Machine-learning estimates, not calculations

surrogate r2SCAN+rVV10 predicts that a cubic Pd3Sn(110)/CsCl-type PrCd(100) stack has a W_sep of 3.71 J/m².
surrogate r2SCAN+rVV10 predicts that P21/c La2SiO5(10-1) on Fm-3m Rb2TeCl6(110) has a W_sep of 0.29 J/m².